Surrogate-model predictions

ML-estimated HSE06 predicts that Si on Ga's site next to Si on O's site in β-Ga2O3 in C2/m (remark: shallow levels aren't counted) has a transition level ε(+1/0) measured from the VBM of 3.12 eV.
ML-predicted HSE06 gives the (Ti_Ge + P_Ge) complex in rutile GeO2 (remark: shallow levels aren't counted) a transition level ε(+1/−1) measured from the VBM of 3.6 eV.
estimated HSE06 predicts that Ge on Si's site next to Sc on Si's site in alpha-quartz SiO2 in P3221 (remark: shallow levels aren't counted) has a transition level ε(0/−1) measured from the VBM of 1.52 eV.
ML-estimated HSE06 predicts that C on Se's site next to Sn on W's site in 2H-WSe2 in P63/mmc (remark: shallow levels aren't counted) has a transition level ε(0/−1) measured from the VBM of 0.25 eV.
ML-estimated HSE06 gives the (Cu_i + Si_Al) complex in alpha-Al2O3 (remark: shallow levels aren't counted) a transition level ε(+2/0) measured from the VBM of 5.88 eV.
surrogate HSE06 predicts that the (Hf_i + Mg_Zr) complex in ordered Hf0.5Zr0.5O2 in Pc (an ordered alloy) (remark: shallow levels aren't counted) has a transition level ε(−2/−3) measured from the VBM of 5.36 eV.
ML-HSE06 predicts that the (N_i + Na_Hf) complex in baddeleyite-type HfO2 (remark: shallow levels aren't counted) has a transition level ε(−2/−4) measured from the VBM of 3.6 eV.
ML-HSE06 gives Ba on Al's site next to Cd on Al's site in wurtzite AlN in P63mc (remark: shallow levels aren't counted) a transition level ε(0/−1) measured from the VBM of 1.45 eV.
ML-HSE06 gives Pt on C's site next to interstitial F in 4H-SiC in P63mc (remark: shallow levels aren't counted) a transition level ε(−1/−2) measured from the VBM of 2.85 eV.
ML-predicted HSE06 predicts that B on Ca's site next to Zr on Ca's site in CaF2 in Fm-3m (remark: shallow levels aren't counted) has a transition level ε(−1/−2) measured from the VBM of 8.99 eV.
ML-estimated HSE06 gives the (N_i + Li_Ga) complex in GaN (remark: shallow levels aren't counted) a transition level ε(+2/+1) measured from the VBM of 0.57 eV.
estimated HSE06 predicts that the (Cu_i + Ti_Y) complex in cubic Y2O3 (remark: shallow levels aren't counted) has a transition level ε(+1/0) measured from the VBM of 4.51 eV.
ML-HSE06 predicts that Mg on Hf's site next to Ta on Si's site in HfSiO4 in I41/amd (remark: shallow levels aren't counted) has a transition level ε(−2/−3) measured from the VBM of 6.62 eV.
surrogate HSE06 gives the (Mo_In + As_O) complex in bixbyite In2O3 (remark: shallow levels aren't counted) a transition level ε(+6/+4) measured from the VBM of 0.68 eV.
estimated HSE06 predicts that Te on Si's site next to interstitial Cu in diamond cubic Si in Fd-3m (remark: shallow levels aren't counted) has a transition level ε(+1/0) measured from the VBM of 1.01 eV.
ML-estimated HSE06 predicts that the (V_O + C_O) complex in wurtzite BeO in P63mc (remark: shallow levels aren't counted) has a transition level ε(+4/+3) measured from the VBM of 1.33 eV.
ML-predicted HSE06 gives the (S_Ge + C_Ge) complex in zinc-blende Si0.5Ge0.5 (an ordered alloy) (remark: shallow levels aren't counted) a transition level ε(+2/+1) measured from the VBM of 0.42 eV.
ML-estimated HSE06 predicts that the (W_Zn + O_Te) complex in ZnTe (remark: shallow levels aren't counted) has a transition level ε(0/−1) measured from the VBM of 1.94 eV.
estimated HSE06 predicts that Be on Al's site next to Cd on Al's site in zinc-blende AlAs in F-43m (remark: shallow levels aren't counted) has a transition level ε(−1/−2) measured from the VBM of 0.25 eV.
estimated HSE06 gives the (B_Sn + As_O) complex in alpha-SnO in P4/nmm (remark: shallow levels aren't counted) a transition level ε(+1/0) measured from the VBM of 0.08 eV.
ML-predicted HSE06 predicts that the (N_i + K_i) complex in rhombohedral LaAlO3 (remark: shallow levels aren't counted) has a transition level ε(+2/+1) measured from the VBM of 2.12 eV.
surrogate HSE06 predicts that As on Zn's site next to B on Ga's site in InGaZnO4 in P2/m (an ordered alloy) (remark: shallow levels aren't counted) has a transition level ε(+3/+2) measured from the VBM of 1.73 eV.
estimated HSE06 predicts that the (Na_i + H_i) complex in diamond (C) (remark: shallow levels aren't counted) has a transition level ε(+1/0) measured from the VBM of 2.27 eV.
estimated HSE06 predicts that the (Ti_B + O_N) complex in hexagonal BN (remark: shallow levels aren't counted) has a transition level ε(0/−1) measured from the VBM of 5.33 eV.